Estimated by a model fitted to DFT

{"formula": "Pm3̄m TiRu(100) with a P6₃/mmc AuSn(101̄1) overlayer", "xc": "ML-r2SCAN+rVV10", "work of separation [J m-2]": 3.7}
{"formula": "Pb(111) deposited on Fe2P-structured Pd₂Si(0001)", "xc": "ML-r2SCAN+rVV10", "remark": "this method has passed no lab check, and failed one on pairs that react", "work of separation [J m-2]": 1.8}
{"formula": "Pnma SrTa₂O₆(100) with a P4₂/mnm IrO₂(100) overlayer", "xc": "ML-r2SCAN+rVV10", "remark": "this method failed a lab check: work of separation", "work of separation [J m-2]": 1.9}
{"formula": "Pm3̄m TbMg(100) with a Pm3̄m YAg(110) overlayer", "xc": "ML-r2SCAN+rVV10", "work of separation [J m-2]": 2.1}
{"formula": "P3̄m1 SrMg₂As₂(0001) with a P4̄2₁m BaSe₃(101) overlayer", "xc": "ML-r2SCAN+rVV10", "work of separation [J m-2]": 0.6}
{"formula": "I4̄2m Cu₂HgGeS₄(001) with a P2₁/m ZrSe₃(001) overlayer", "xc": "ML-r2SCAN+rVV10", "work of separation [J m-2]": 0.3}
{"formula": "Fm3̄m VN(100) with an I4/mcm Co₂B(110) overlayer", "xc": "ML-r2SCAN+rVV10", "work of separation [J m-2]": 3.3}
{"formula": "I4/mcm CoSn₂(100) with an I4̄ Zr₃Te(101) overlayer", "xc": "ML-r2SCAN+rVV10", "work of separation [J m-2]": 2.6}
{"formula": "Fm3̄m ZrB₁₂(100) with an I4/mcm Cr₅B₃(001) overlayer", "xc": "ML-r2SCAN+rVV10", "work of separation [J m-2]": 6.5}
{"formula": "I4̄2d CuAlSe₂(110) with an I4̄2d MgGeP₂(110) overlayer", "xc": "ML-r2SCAN+rVV10", "work of separation [J m-2]": 1.5}
{"formula": "Rh(111) deposited on rock salt-structured MgO(001)", "xc": "ML-r2SCAN+rVV10", "remark": "this method failed a lab check: a work of adhesion's change between two substrates", "work of separation [J m-2]": 1.1}
{"formula": "P6₃/mmc Os(101̄1) with a P6₃/mmc Er(101̄0) overlayer", "xc": "ML-r2SCAN+rVV10", "work of separation [J m-2]": 4.5}